Output of a DFT surrogate for known or invented materials (not first-principles results)

* Bi2S3 [R-3m], Bi–S exchange defect, charge: 0: ML-r²SCAN+rVV10 site-exchange energy for two neighboring atoms 2.80 eV
* HfTe5 [Cmcm], Hf–Te exchange defect, charge: 0: ML-r²SCAN+rVV10 site-exchange energy for two neighboring atoms 2.70 eV
* CoSnGe [Cmce], Sn–Co exchange defect, charge: 0: ML-r²SCAN site-exchange energy for two neighboring atoms 2.64 eV
* NbNi3MoPd3 [F-43m], Ni–Mo exchange defect, charge: 0: ML-r²SCAN site-exchange energy for two neighboring atoms 0.41 eV
* HfNi15Ge4 [P4/mmm], Ni–Ge exchange defect, charge: 0: ML-r²SCAN site-exchange energy for two neighboring atoms 0.86 eV
* Zr4Zn3 [P6/mmm], Zn–Zr exchange defect, charge: 0: ML-r²SCAN site-exchange energy for two neighboring atoms 1.80 eV
* SrIrO3 [C2/c], Sr–Ir exchange defect, charge: 0: ML-r²SCAN site-exchange energy for two neighboring atoms 3.99 eV
* CdMgS2 [Pmc21], Cd–Mg exchange defect, charge: 0: ML-r²SCAN site-exchange energy for two neighboring atoms 0.03 eV
* KRbLiInP2 [Ibam], Li–P exchange defect, charge: 0: ML-r²SCAN+rVV10 site-exchange energy for two neighboring atoms 2.09 eV
* Ba9Zn6Cu31Si3 [P-4], Si and Cu on each other's sites, charge: 0: ML-r²SCAN site-exchange energy for two neighboring atoms 0.23 eV
* SrSn2 [Fd-3m], Sn–Sr exchange defect, charge: 0: ML-r²SCAN site-exchange energy for two neighboring atoms 1.80 eV
* Ta2VRu [Fm-3m], tantalum–vanadium anti-site defect pair, charge: 0: ML-r²SCAN site-exchange energy for two neighboring atoms 0.20 eV
* HfTiO4 [P-1], Hf–Ti exchange defect, charge: 0: ML-r²SCAN site-exchange energy for two neighboring atoms 0.17 eV
* Fe4GeP2RuO12 [Pmmn], Ru–Ge exchange defect, charge: 0: ML-r²SCAN+U site-exchange energy for two neighboring atoms 2.04 eV
* Ca3Si2P4 [P21/c], Si–P exchange defect, charge: 0: ML-r²SCAN site-exchange energy for two neighboring atoms 2.16 eV
* MoFe4In3 [P4/mmm], In–Mo exchange defect, charge: 0: ML-r²SCAN site-exchange energy for two neighboring atoms 0.76 eV
* GaAlAs2 [R3m], Al–Ga exchange defect, charge: 0: ML-r²SCAN+rVV10 site-exchange energy for two neighboring atoms -0.04 eV
* Li2Mn5Fe6Si3C2 [P63mc], Fe–Li exchange defect, charge: 0: ML-r²SCAN site-exchange energy for two neighboring atoms 0.73 eV
* Gd3BiO3 [C2/m], Bi–Gd exchange defect, charge: 0: ML-r²SCAN site-exchange energy for two neighboring atoms 5.53 eV
* La2Au [Cmc21], La–Au exchange defect, charge: 0: ML-r²SCAN site-exchange energy for two neighboring atoms 1.79 eV
* SmCu2In [Pmma], Cu–In exchange defect, charge: 0: ML-r²SCAN site-exchange energy for two neighboring atoms 1.07 eV
* Ni8GeSn7 [P-1], Ge–Sn exchange defect, charge: 0: ML-r²SCAN site-exchange energy for two neighboring atoms 0.09 eV
* K5La [Cmmm], K–La exchange defect, charge: 0: ML-r²SCAN site-exchange energy for two neighboring atoms 0.01 eV
* Sc5S4 [I4/m], S–Sc exchange defect, charge: 0: ML-r²SCAN site-exchange energy for two neighboring atoms 5.38 eV
* NbAl5 [P6322], Al–Nb exchange defect, charge: 0: ML-r²SCAN site-exchange energy for two neighboring atoms 1.99 eV
* Zr5Os4Zn [P4/mmm], Zn–Os exchange defect, charge: 0: ML-r²SCAN site-exchange energy for two neighboring atoms 0.23 eV
* AlGaO3 [P63/mmc], Ga and Al on each other's sites, charge: 0: ML-r²SCAN site-exchange energy for two neighboring atoms 0.13 eV
* MgTiZr2N4 [Imma], Mg–Zr exchange defect, charge: 0: ML-r²SCAN site-exchange energy for two neighboring atoms -0.45 eV
* VCu [Pmma], copper–vanadium anti-site defect pair, charge: 0: ML-r²SCAN site-exchange energy for two neighboring atoms 0.53 eV
* Ir3Sn [Pm-3n], Sn and Ir on each other's sites, charge: 0: ML-r²SCAN site-exchange energy for two neighboring atoms 1.90 eV
* VPd3 [I4/mmm], vanadium–palladium anti-site defect pair, charge: 0: ML-r²SCAN site-exchange energy for two neighboring atoms 0.76 eV
* Hf4CoNiAs2 [Pm], As and Co on each other's sites, charge: 0: ML-r²SCAN site-exchange energy for two neighboring atoms 1.72 eV